Surrogate-model predictions

Compound & Functional & Remark & Result \\
\hline
LaCd (110) (Pm-3m)/PtTe (0001) (R-3m) junction & ML-r²SCAN+rVV10 & - & work of interfacial separation 1.66 J/m² \\
HfO2 (010) (Pbca)/BaTiF6 (10-10) (R-3m) junction & ML-r²SCAN+rVV10 & - & work of interfacial separation 1.5 J/m² \\
Os (10-11) (P6_3/mmc)/CuAl2 (110) (I4/mcm) junction & ML-r²SCAN+rVV10 & - & work of interfacial separation 4.82 J/m² \\
HfRu (100) (Pm-3m)/SrTiO3 (110) (Pm-3m) junction & ML-r²SCAN+rVV10 & this method failed a lab check: work of separation & work of interfacial separation 2.84 J/m² \\
SrSn (010) (Cmcm)/LiPd (10-11) (P-6m2) junction & ML-r²SCAN+rVV10 & - & work of interfacial separation 1.2 J/m² \\
Cr2O3 (0001) (R-3c)/GaF3 (0001) (R-3c) junction & ML-r²SCAN+rVV10 & - & work of interfacial separation 1.26 J/m² \\
Ag (110) (Fm-3m)/BaCu2Se2 (100) (Pnma) junction & ML-r²SCAN+rVV10 & this method failed a lab check: work of separation & work of interfacial separation 1.54 J/m² \\
PtIn2 (111) (Fm-3m)/Si (110) (Fd-3m) junction & ML-r²SCAN+rVV10 & this method failed a lab check: work of separation & work of interfacial separation 1.75 J/m² \\
PrScO3 (100) (Pnma)/BaTiO3 (110) (P4mm) junction & ML-r²SCAN+rVV10 & - & work of interfacial separation 2.79 J/m² \\
Im-3m Fe(100) on C2/m Gd3BiO3(100) & ML-r²SCAN+rVV10 & this method failed a lab check: work of separation & work of interfacial separation 2.35 J/m² \\
CuTe (001) (Pmmn)/Li2CN2 (101) (I4/mmm) junction & ML-r²SCAN+rVV10 & this method failed a lab check: work of separation & work of interfacial separation 0.28 J/m² \\
NaMgF3 (101) (Pnma)/MnTiO3 (01-12) (R-3) junction & ML-r²SCAN+rVV10 & - & work of interfacial separation 1.68 J/m² \\
Pt (100) (Fm-3m)/SiC (110) (F-43m) junction & ML-r²SCAN+rVV10 & this method failed a lab check: work of separation & work of interfacial separation 4.13 J/m² \\
AuSn (10-10) (P6_3/mmc)/RuO2 (101) (P4_2/mnm) junction & ML-r²SCAN+rVV10 & - & work of interfacial separation 1.34 J/m² \\
monoclinic tungsten trioxide-structured WO3 (010)/Ti (0001) interface & ML-r²SCAN+rVV10 & this method failed a lab check: a work of adhesion's change between two substrates & work of separation (WoS) 3.9 J/m² \\
CuInSe2 (101) (I-42d)/PbF2 (110) (Fm-3m) junction & ML-r²SCAN+rVV10 & - & work of interfacial separation 0.44 J/m² \\